Surrogate-model predictions

film of TiAl3(112) (I4/mmm) on Cu3Ge(001) (Pmmn) by ML-predicted r2SCAN+rVV10 -> W_sep 2.79 J/m2
I41/a ZrGeO4(112) on Pmn21 Ag3PS4(100) by ML-predicted r2SCAN+rVV10 -> W_sep 0.81 J/m2
film of LiPd(10-11) (P-6m2) on Ag2O(110) (Pn-3m) by ML-predicted r2SCAN+rVV10 (remark: this method failed a lab check: work of separation) -> W_sep 2.51 J/m2
Im-3m Li(111) on P63/mmc K3As(0001) by ML-predicted r2SCAN+rVV10 (remark: this method failed a lab check: work of separation) -> W_sep 0.63 J/m2
Im-3m Fe(110) on Fm-3m TbAs(100) by ML-predicted r2SCAN+rVV10 -> W_sep 2.32 J/m2
film of Mo(100) (Im-3m) on RuAs2(101) (Pnnm) by ML-predicted r2SCAN+rVV10 (remark: this method failed a lab check: work of separation) -> W_sep 4.2 J/m2
film of YSi2(001) (I41/amd) on Sr2Nb2O7(010) (Cmc21) by ML-predicted r2SCAN+rVV10 (remark: this method failed a lab check: work of separation) -> W_sep 0.52 J/m2
film of LiZn(110) (Fd-3m) on TiRu(111) (Pm-3m) by ML-predicted r2SCAN+rVV10 -> W_sep 3.1 J/m2
film of ScPd3(100) (Pm-3m) on BaS(100) (Fm-3m) by ML-predicted r2SCAN+rVV10 (remark: this method failed a lab check: work of separation) -> W_sep 1.16 J/m2
Ni(001) on NaCl(001) (rock salt structure) by ML-predicted r2SCAN+rVV10 (remark: this method failed a lab check: a work of adhesion's change between two substrates) -> W_sep 0.56 J/m2
film of Cu(100) (Fm-3m) on HoTl(110) (Pm-3m) by ML-predicted r2SCAN+rVV10 -> W_sep 2.68 J/m2
Ta(110) bonded to TaN-terminated Ta2N(11−21) (ε-Fe2N structure) by ML-predicted r2SCAN+rVV10 (remark: this method has passed no lab check, and failed one on pairs that react) -> W_sep 4.59 J/m2